Rough figures, taken from calculations and perturbed at random.

This section concerns the manganese–vacancy pair moving on the tantalum sublattice in hexagonal TaN (P-6m2, WC-type), whose upper bound on the migration barrier (in all three dimensions) in approximate r²SCAN is about 4.37 eV.
What does approximate PBE0 give for the binding energy (positive if they attract) (O_F(-1) + v_Ca(-2) → O_F–v_Ca(-3)) of a nearest-neighbor O$_{F}$–V$_{Ca}$ pair in fluorite CaF$_2$ (remark: O_F–v_Ca(-3) may not be converged; O_F–v_Ca can rearrange into a lower defect)? about -1.7 eV.
Note on vanadium diffusing interstitially in tetragonal SnO (P4/nmm, tetragonal, doubly positive, unpaired electrons: 3): migration barrier (within the (0 0 1) plane) with approximate r²SCAN is 1.72 eV.
For a nearest-neighbor Be$_{Ga}$–Zn$_{Ga}$ pair in beta-Ga$_2$O$_3$, we find the approximate HSE06 binding energy (positive if they attract) (Be_Ga(0) + Zn_Ga(0) → Be_Ga–Zn_Ga(0)) to be 0.7 eV.
Next is a nearest-neighbor Hf$_{Al}$–O$_{N}$ pair in wurtzite AlN, where approximate r²SCAN puts the lowest energy found relative to the nearest pair (charge +2, 4.37 Å apart) at about -0.3 eV.
For the vacancy formation energy for Al migration by the vacancy mechanism in Ti (P63/mmc, hcp, on Ti's site, paired with a vacancy of Ti), the approximate r²SCAN value is about 2.33 eV.
